A fitted model's guesses for real and hypothetical materials:

* N in Ni at 450 K: ML-r2SCAN free energy of segregation to grain boundaries -0.91 eV
* cubic BN (100) grown on rhombohedral Tl2O (0001): ML-r2SCAN+rVV10 (remark: this method failed a lab check) work of separation 0.48 J/m²
* glassy SiLaAlON (30.8 at.% Si, 2.5 at.% La, 1.8 at.% Al, 59.1 at.% O and 5.8 at.% N): ML-r2SCAN (remark: a learned potential made the glass) formation energy -2.77 eV/atom
* As10Ca6Cd2Ge4Sn (C2/m): ML-r2SCAN electronic permittivity by r2SCAN 12.1
* Mo, hafnium dissolved at low concentration: ML-r2SCAN heat of solution from its element -0.46 eV
* Cs2O13Ti6 (P-3c1): ML-r2SCAN mean electron mass 4.9 m_e
* P4/mmm MnPt(110) on F-43m BeS(110): ML-r2SCAN+rVV10 (remark: this method failed a lab check) work of separation 1.23 J/m²
* a-Fe0.6Nd0.4O1.5 on GaSb: ML-r2SCAN with hybrid band edges (remark: a learned potential made the glass; this method failed a lab check; 4f levels left out) electron barrier 1.65 eV